Estimates, from a fitted model

# ML-estimated Debye temperature Θ_D [K]; ML-estimated volume per atom [Å³]
PSn2Ni = 292 19.16
Co7Ta3 = 387 12.58
SrLi2SiTe4 = 183 29.2
Pt3F5 = 202 13.86
NaAs = 242 24.3
Cs1.38Rb0.62 = 43.9 104.9
Rb3Ca3AlSb4 [P6_3mc] = 184 35.8
GaSiPt = 260 16.00
YSiF = 441 17.12
Co6TeMo6 = 372 13.70
Co0.85Mn0.15NiP [P-62m] = 438 11.32
Pt3Ir = 271 14.75
Ti0.99Hf0.01 = 400 17.70
Ni3Tl2 = 231 15.76
CuNi2Te2 = 223 18.15
Na2Pd3Se4 = 187 21.3